Learned estimates of DFT results for materials that may not exist

compound  space group  theory  volume [Å3/atom]
monoclinic Na12Si4Te4Se7S  P2_1/c, No. 14  ML-r2SCAN+rVV10  26.0